1. Mn₄FeCo₃ (C2/m): ML-r²SCAN bulk resistivity × electron mean free path 20.2 ×10⁻¹⁶ Ω m²
2. Nb₂RhMn₆ (C2/m): ML-r²SCAN imaginary dielectric function ε_2 (interband only) at 1.25 eV 40.7
3. NdHf₆Zn₃Co₂Si₁₄ (P3̄m1): ML-r²SCAN universal elastic anisotropy index 0.205
4. Cd₂(SeO₄)(OH)₂ (C2/c): ML-r²SCAN average phonon frequency 596 cm-1
5. Ba9La6Mg12Cu8Au20 (P-42m): ML-r²SCAN localized surface plasmon resonance quality factor −ε_1/ε_2 at 633 nm 0.83
6. Na₂CoCl₂F₂ (C2/m): ML-r²SCAN+U T_ord (mean field) 15.9 K
7. Hf₄GaO₂ (Cmcm): ML-r²SCAN bulk/shear modulus ratio 2.13
8. CoAl(110) in contact with PbO(001) (litharge type): ML-r²SCAN+rVV10 (remark: this method failed a lab check) work of adhesion W_ad (at most 2γ_metal) 0.75 J/m²